crystal & symmetry & theory & maximum plasma energy ħω_p [eV] \\
\hline
hexagonal Ti3Pd3SbSi2 & P-62m & ML-DFT (r2SCAN) & 2.2 \\
orthorhombic Li2Ca5InNi4Pt3 & Cmm2 & ML-DFT (r2SCAN) & 3.2 \\
monoclinic BaCaNb & P2_1/c & ML-DFT (r2SCAN) & 1.8 \\
triclinic Ir3Zn2 & P-1 & ML-DFT (r2SCAN) & 4.3 \\
monoclinic Y5In10Bi4As4Se & C2/m & ML-r2SCAN+rVV10 & 3.8 \\
tetragonal Ta5MgMo4 & P4/mmm & ML-DFT (r2SCAN) & 5.3 \\
orthorhombic Mg8Ni2Ga3 & Cmmm & ML-DFT (r2SCAN) & 5.2 \\
trigonal Ir3As2Te6 & P-3 & ML-r2SCAN+rVV10 & 2.4 \\